MgTi4Cu7AgSe12 (space group Cmc21)
functional: ML-r2SCAN meta-GGA
remark: without LO-TO splitting
highest Γ-point phonon frequency: 343 cm-1

Sr<sub>9</sub>Li<sub>3</sub>MgBe<sub>2</sub>P<sub>15</sub> (space group #107)
functional: ML-r2SCANh
remark: without LO-TO splitting
highest Γ-point phonon frequency: 636 cm-1

Ga<sub>3</sub>Al<sub>2</sub>P<sub>3</sub>Se<sub>3</sub> (space group #25)
functional: ML-r2SCAN meta-GGA
remark: without LO-TO splitting
highest Γ-point phonon frequency: 445 cm-1

TaO<sub>2</sub>F (space group #46)
functional: ML-r2SCAN meta-GGA
remark: without LO-TO splitting
highest Γ-point phonon frequency: 984 cm-1

Zn<sub>3</sub>Tl<sub>2</sub>Cr<sub>12</sub>S<sub>24</sub> (space group #119)
functional: ML-r2SCAN meta-GGA
remark: without LO-TO splitting
highest Γ-point phonon frequency: 389 cm-1

VSb<sub>2</sub>O<sub>4</sub> (space group #160)
functional: ML-r2SCAN meta-GGA
remark: without LO-TO splitting
highest Γ-point phonon frequency: 672 cm-1

Mo24Si7P (space group P63mc)
functional: ML-r2SCAN meta-GGA
remark: without LO-TO splitting
highest Γ-point phonon frequency: 406 cm-1

MgNiSnO(PO<sub>4</sub>)<sub>2</sub> (space group #62)
functional: ML-r2SCAN+U
remark: without LO-TO splitting
highest Γ-point phonon frequency: 1207 cm-1

Li<sub>2</sub>Sc<sub>2</sub>CO<sub>2</sub> (space group #166)
functional: ML-r2SCAN meta-GGA
remark: without LO-TO splitting
highest Γ-point phonon frequency: 694 cm-1

NbVZnPt (space group #123)
functional: ML-r2SCAN meta-GGA
remark: without LO-TO splitting
highest Γ-point phonon frequency: 253 cm-1

FeGa<sub>2</sub>V<sub>3</sub>O<sub>12</sub> (space group #12)
functional: ML-r2SCAN+U
remark: without LO-TO splitting
highest Γ-point phonon frequency: 942 cm-1

CaSc<sub>3</sub>(CuO<sub>3</sub>)<sub>4</sub> (space group #155)
functional: ML-r2SCAN meta-GGA
remark: without LO-TO splitting
highest Γ-point phonon frequency: 670 cm-1

Sr(BrO<sub>3</sub>)<sub>2</sub> (space group #43)
functional: ML-r2SCANh
remark: without LO-TO splitting
highest Γ-point phonon frequency: 868 cm-1

Sr2AcSbO6 (space group P21/c)
functional: ML-r2SCAN meta-GGA
remark: without LO-TO splitting
highest Γ-point phonon frequency: 685 cm-1

Bi<sub>3</sub>YS<sub>6</sub> (space group #36)
functional: ML-r2SCAN+rVV10
remark: without LO-TO splitting
highest Γ-point phonon frequency: 319 cm-1

Ca2HfSnN4 (space group R-3m)
functional: ML-r2SCAN meta-GGA
remark: without LO-TO splitting
highest Γ-point phonon frequency: 636 cm-1